| formula | space group | case | theory | remark | result |
|---|---|---|---|---|---|
| amorphous Y₀.₄₆Al₀.₄₁Si₀.₁₃OxNy (N/(N+O) = 0.3) | - | - | ML-DFT (r2SCAN) | a learned potential made the glass | static dielectric constant 14.1 |
| triclinic Ta₇GdO₁₉ | P1 | - | ML-hybrid DFT (HSE06) | - | estimated band gap 4.44 eV |
| monoclinic TiTe₂O₆ | P2₁/c | - | ML-r²SCAN+rVV10 | - | estimated band gap 3.04 eV |
| amorphous In2O3 on monolayer WSe2 | - | - | ML-r²SCAN with hybrid band edges | a learned potential made the glass; this method failed a lab check | electron barrier -1.66 eV |
| amorphous SiO₂/HfO₂ with a mixed-oxide dipole layer (75% Be, 25% Pm) | - | - | ML-DFT (r2SCAN) | a learned potential made the glass; this method failed a lab check; the HfO2 is largely crystalline | threshold shift -0.128 V |
| BiScO₃/PbHfO₃ heterojunction, pseudomorphic on Sr₀.₅Pb₀.₅Zr₀.₂₅Ti₀.₇₅O₃(001) | - | - | an ML model of a dielectric-dependent hybrid + spin-orbit coupling | this method failed a lab check | electron barrier from the first layer into the second -0.30 eV |
| (101)-oriented orthorhombic NiScGe surface | Pnma | - | ML-RPBE | - | adsorption energy of C by RPBE 2.31 eV |
| monoclinic PuPbK₂S₄ | P2/m | - | ML-hybrid DFT (HSE06) | - | estimated band gap 1.02 eV |
| β-Mn-type Mo₃Al₂C(110)/zinc-blende AlSb(110) interface | - | - | ML-r²SCAN+rVV10 | this method failed a lab check | work of separation 2.07 J/m² |
| Zn3Ta on amorphous HfO2 | - | - | ML-DFT (r2SCAN) | a learned potential made the glass; this method failed a lab check | effective work function 3.79 eV |
| (211)-oriented tetragonal Ni₄SrTe₄ surface | I4/m | - | ML-DFT (r2SCAN) | - | work function 4.28 eV |
| TiNb4N3 | Pmmm | (012) surface | ML-DFT (r2SCAN) | - | surface energy 2.35 J/m2 |
| BeCd3Te4 | P-43m | - | ML-r²SCAN+rVV10 | - | mean linear thermal expansion at 300 K 6.5 ppm/K |
| orthorhombic FeAl₃Si₂(100) contact on tetragonal SnO₂(100) | - | - | ML-r²SCAN+rVV10 with HSE06 band edges | this method failed a lab check | electron barrier -0.57 eV |
| ZrGe₂/H-terminated diamond(111) | - | - | ML-r²SCAN with HSE06 band edges | this method failed a lab check | electron barrier 4.39 eV |
| Pt₃Sn(111)/1L-h-BN contact | - | - | ML-r²SCAN+rVV10 | - | unrelaxed work of separation 0.42 J/m² |
| ZnSeTe (Te fraction 0.375)/MgSSe (Se fraction 0.75) heterojunction, pseudomorphic on GaAs(001) | - | - | ML-HSE06 + spin-orbit coupling | this method failed a lab check | electron barrier from the first layer into the second 0.19 eV |
| Er2MgSe4 | Fd-3m | Ge on Mg's site | ML-r²SCAN+rVV10 with HSE06 band edges | further charges may be stable; 4f levels left out | transition level above valence band (0/-1) 2.19 eV |
| monoclinic Ba₃Si₂As₄ | C2/c | oxygen dopant on an arsenic site (O_{As}) | ML-r²SCAN+rVV10 with HSE06 band edges | further charges may be stable | transition level above valence band (+1/0) 1.32 eV |
| (101)-oriented tetragonal V₂Ge₂Te₂Os₄Pd₃ surface | I4/mmm | - | ML-DFT (r2SCAN) | - | work function 4.57 eV |
| CuSe₂/Si(100), with segregated Sn | - | - | ML-DFT (r2SCAN) | - | interface energy 0.10 J/m² |
| Sb₃Au on top of HfSiO₄, interfacial oxygen 4.5 nm⁻² | - | - | ML-DFT (r2SCAN) | a learned potential made the glass; this method failed a lab check | effective work function 5.20 eV |
| monoclinic AlAcSr₂O₅ | P2₁/m | - | ML-hybrid DFT (HSE06) | - | electronic permittivity 3.41 |
| monoclinic Sc₃AsO₇ | Cm | - | ML-G0W0 with spin-orbit coupling | - | estimated band gap 5.96 eV |
| trigonal Ca₃TeS₂ | P-3m1 | - | ML-DFT (r2SCAN) | - | static dielectric constant 11.6 |
| Ca9Zn6Ni9W | Fm-3m | - | ML-PBEsol + spin-orbit coupling | - | resistivity at 300 K 62 μΩ cm |
| hexagonal ordered SnSe₀.₅S₁.₅ | P-6m2 | single S ↔ Se site swap, charge: 0 | ML-r²SCAN+rVV10 | - | energy to exchange two nearby atoms -0.02 eV |
| CdTi5O11 | P21/c | - | ML-DFT (r2SCAN) | - | mean lattice thermal conductivity with one isotope of each element at 300 K by the Boltzmann equation in r2SCAN 2.77 W/(m K) |
| monoclinic AlNdSi₂As₄ | Pc | - | ML-DFT (r2SCAN) | - | mean lattice thermal conductivity with one isotope of each element at 300 K by the Boltzmann equation in r2SCAN 4.8 W/(m K) |
| tetragonal SnIn₂ZnP₄ | I-42m | aluminum dopant on a zinc site (Al_{Zn}) | ML-r²SCAN with HSE06 band edges | further charges may be stable | transition level above valence band (+1/0) 1.45 eV |
| cubic IrNiZrHf | F-43m | - | ML-DFT (r2SCAN) | - | bulk modulus 182 GPa |
| CaSnO3/BaZrO3 on SrZrO3(001) | - | - | an ML model of a dielectric-dependent hybrid + spin-orbit coupling | this method failed a lab check | hole barrier from the first layer into the second -0.27 eV |